Source of all values: a machine-learned model estimating the named method's output, not calculations or measurements. Some random noise has been added.

In the case of the first-neighbour pair formed by N on the O sublattice and a single Mn interstitial in Cu2O (Pn-3m), the neutral-state binding energy from ML-estimated HSE06 is 2.4 eV.
The ML-estimated HSE06 binding energy (cost of moving the two defects far apart, all species neutral) for an extra F atom between lattice sites and interstitial S side by side in bixbyite Sc2O3 is about 1.5 eV.
As for S on the C sublattice next to the Ag interstitial in C, the pair binding energy (neutral charge states, negative if unbound) with ML-estimated HSE06 comes out at 1.0 eV.
With ML-estimated HSE06, the binding energy (drop in energy from two distant neutral defects to one neutral pair) for a defect pair in α-quartz SiO2 with a single Na interstitial next to an extra Nb atom between lattice sites is 0.70 eV.
ML-estimated HSE06 puts the association energy (energy released on pairing, with all species neutral) for Fe at a site normally held by W next to a single O interstitial in WS2 (P63/mmc) at 1.32 eV.
